Surrogate-model predictions for known or invented materials (not first-principles results).

ML-r2SCAN+U run on LiNiF4 [C2/m, no. 12] (remark: without LO-TO splitting) finished: highest optical phonon frequency at Γ = 653 1/cm
ML-r2SCAN+rVV10 run on Mg7Sc3Ge7Te3As15 [C2/c, no. 15] finished: rigidity modulus = 25.5 GPa
ML-r2SCAN+rVV10 run on NaPb4LaSe6 [I41/amd, no. 141], neutral Pb-site vacancy (VPb), Pb-rich finished: E_f = 2.34 eV
ML-r2SCAN+U run on Gd5Mo2O12 [P1, no. 1] finished: effective mass of electrons = 7.2 m₀
ML-HSE06+SOC run on InAs1−xPx (x = 0.875)–InxAl1−xP (x = 0.5625) heterointerface on GaAs(001) (remark: this method failed a lab check) finished: ΔEc (second layer relative to the first layer) = 0.44 eV
ML-HSE06 run on Ca5Si3H16 [Imm2, no. 44] finished: predicted E_gap = 1.93 eV
an ML model of the study of a defect (r2SCAN+rVV10, against HSE06's band edges) run on Mg2Sn3Se8 [P213, no. 198], H interstitial (H_{i}) (remark: further charges may be stable) finished: defect formation energy for a midgap Fermi level, minimized over the allowed atomic chemical potentials = 0.60 eV
ML-HSE06 run on K23AgSe7Cl11 [P1] finished: predicted E_gap = 1.15 eV
ML-r²SCAN run on IrGa contact to Si(110), with interfacial Ir finished: interfacial energy σ = -0.28 J/m^2
ML-r2SCAN+U run on BeB2O4 [I-42d, no. 122] finished: effective mass of electrons = 0.62 m₀
ML-r²SCAN run on LaYZn4CuAg [Cmmm, no. 65], (131) surface plane finished: electron work function = 3.58 eV
ML-r²SCAN run on Al2SnO5 [P-1, no. 2] finished: average LTC at 300 K excluding isotope scattering, from r2SCAN Boltzmann transport calculations = 11.6 W/(m·K)
ML-r2SCAN+rVV10 run on melt-quenched amorphous SiO2-B2O3-P2O5 (molar ratio 75:18.1:6.9) (remark: a learned potential made the glass) finished: ρ = 2.14 g/cm^3
ML-r²SCAN run on SrCa4Mg5 [P4/mmm, no. 123] finished: plasma frequency = 5.02 eV
ML-RPBE run on Sr2LaFe2GaO8 [Pm], (001) surface finished: *CH3 adsorption energy ΔE from RPBE = 0.70 eV
ML-r²SCAN run on glaserite-type Rb3LuV2O8 finished: clamped-ion dielectric permittivity ε(∞) = 3.17
ML-r²SCAN run on Ca4ScGe8RuPt6 [P3m1, no. 156] finished: plasma frequency = 3.84 eV
ML-r2SCAN, quasi-harmonic to first order run on Sr2Pa2O7 [Imma, no. 74] finished: r²SCAN orientation-averaged coefficient of linear thermal expansion at 300 K = 8.6 ppm/K
ML-r2SCAN+rVV10 run on Ta2FeSn3Te12Se3 [Cm, no. 8] finished: plasma frequency = 1.09 eV
an ML model of a dielectric-dependent hybrid+SOC run on β-(AlxGa1−x)2O3 (x = 0.25)–β-(AlxGa1−x)2O3 (x = 0.625) heterointerface on β-Ga2O3(−201) (remark: this method failed a lab check) finished: ΔEc (second layer relative to the first layer) = 0.69 eV
ML-r²SCAN run on Ag2OsIn8 [C2/m, no. 12] finished: plasma frequency = 4.17 eV
ML-PBEsol run on Tm10ZnIn [Pnma] (remark: 4f levels left out) finished: predicted E_gap = 0.00 eV
ML-r²SCAN run on melt-quenched amorphous SiO2-Al2O3-Ga2O3 (molar ratio 78.8:12.1:9.1) (remark: a learned potential made the glass) finished: static relative permittivity = 5.05
ML-RPBE run on Sc2Al3Si3 [P21/c, no. 14], (010) surface plane finished: *CH3 adsorption energy ΔE from RPBE = 0.43 eV